Machine-learning estimates, not calculations

ML-r2SCAN+rVV10 predicts that cubic V3Sb(110) on tetragonal Hf2Si(211) has an interfacial work of separation of 4.33 J/m².

ML-r2SCAN+rVV10 gives tetragonal FeNi(100) on rhombohedral RbLuSe2(11-20) (remark: this method failed a lab check: work of separation) an interfacial work of separation of 1.15 J/m².

ML-r2SCAN+rVV10 gives hexagonal YB2(10-11) on cubic FeNi3(111) an interfacial work of separation of 3.35 J/m².

ML-r2SCAN+rVV10 gives hexagonal MoS2(0001) on palmierite-type Ba3P2O8(0001) an interfacial work of separation of 0.29 J/m².

ML-r2SCAN+rVV10 gives cubic LaRu2(100) on cubic AuZn(111) an interfacial work of separation of 2.76 J/m².

ML-r2SCAN+rVV10 predicts that α-Ga(001) on trigonal MgBe2N2(0001) (remark: this method failed a lab check: work of separation) has an interfacial work of separation of 0.53 J/m².

ML-r2SCAN+rVV10 gives hexagonal Hf5Ge3(10-11) on monoclinic NbTe2(20-1) an interfacial work of separation of 1.81 J/m².

ML-r2SCAN+rVV10 gives tetragonal TiAl(001) on rhombohedral Sr3P2O8(01-12) (remark: this method failed a lab check: work of separation) an interfacial work of separation of 1.11 J/m².